Learned estimates of DFT results for materials that may not exist:

With ML-HSE, we obtain for CdHg2Ge4Sb2 (Pna2_1) an estimated band gap of 0.06 eV.
With ML-HSE, we obtain for Na2CdSiSe4 (Pc) an estimated band gap of 3.08 eV.